ML-DFT-r2SCAN gives Ni3Sn4 on 4H-SiC(000-1) a specific interfacial energy of 1.6 J/m². ML-DFT-r2SCAN gives a Zr2Ag/In2AsP(001) Schottky junction a specific interfacial energy of -1.3 J/m². ML-DFT-r2SCAN predicts that a Sc5Si3/AlN(0001) Schottky junction has a specific interfacial energy of 1.6 J/m². ML-DFT-r2SCAN predicts that an YZn3/diamond(111) Schottky junction has a specific interfacial energy of 3.0 J/m². ML-DFT-r2SCAN predicts that a CrP2/ZnTe(110) Schottky junction has a specific interfacial energy of 1.4 J/m². ML-DFT-r2SCAN gives CoAl on Ga2AsP(001) a specific interfacial energy of 1.4 J/m². ML-DFT-r2SCAN gives a HfNi2Si2/diamond(001) Schottky junction a specific interfacial energy of 3.9 J/m². ML-DFT-r2SCAN gives a TiNi2Ga/BeTe(110) Schottky junction a specific interfacial energy of 0.8 J/m². ML-DFT-r2SCAN gives an InBi/SiGe(001) Schottky junction a specific interfacial energy of 0.6 J/m². ML-DFT-r2SCAN predicts that a Zr5Si3/c-BN(001) Schottky junction has a specific interfacial energy of 3.4 J/m². ML-DFT-r2SCAN gives an In/Cd2SeTe(001) Schottky junction a specific interfacial energy of 0.0 J/m². ML-DFT-r2SCAN predicts that a Rh/ZnS(001) Schottky junction has a specific interfacial energy of 1.3 J/m².